Machine-learning estimates, not calculations

When the Mo–Cl complex (Mo(Ga)–Cl(N)) in α-gallium(III) nitride is calculated with ML-estimated HSE06, the binding energy (Cl(N) (q = +2) + Mo(Ga) (q = +2) ⇌ (Cl(N)-Mo(Ga)) (q = +4), positive = bound) is -1.74 eV.

When the S–S complex (S(O)–S(O)) in c-indium sesquioxide is calculated with ML-HSE06, the binding energy (neutral defects, positive = bound) is 0.21 eV.

We ran ML-estimated HSE06 on Ba on Hf's site next to La on Hf's site in monoclinic HfO2 (space group P21/c) and found that its binding energy (Ba(Hf) (q = +1) + La(Hf) (q = 0) ⇌ (Ba(Hf)-La(Hf)) (q = +1), positive = bound) is 0.46 eV.

We ran ML-HSE06 on the O–Mg complex (O(i)–Mg(Si)) in quartz (silicon dioxide) (space group P3_221) and found that its binding energy (Mg(Si) (q = -1) + O(i) (q = 0) ⇌ (Mg(Si)-O(i)) (q = -1), positive = bound) is 1.98 eV.

When the O–F complex (O(i)–F(O)) in baddeleyite (zirconium oxide) is calculated with surrogate HSE06, the binding energy (Fermi energy at the conduction band edge, positive = bound) is 0.98 eV.

When the Cu–N complex (Cu(i)–N(O)) in HfZrO4 (hafnium zirconate) (space group Pc) (modeled as an ordered alloy) is calculated with estimated HSE06, the binding energy (Fermi level at the host's own trapped hole's level, positive = bound) is -2.32 eV.

We ran estimated HSE06 on the Ni–Cd complex (Ni(W)–Cd(W)) in 2H-tungsten disulphide and found that its binding energy (neutral defects, positive = bound) is 0.67 eV.

We ran ML-estimated HSE06 on the H–Mg complex (H(i)–Mg(Sn)) in tetragonal rutile stannic oxide and found that its binding energy (Mg(Sn) (q = -2) + H(i) (q = +1) ⇌ (Mg(Sn)-H(i)) (q = -1), positive = bound) is 1.41 eV.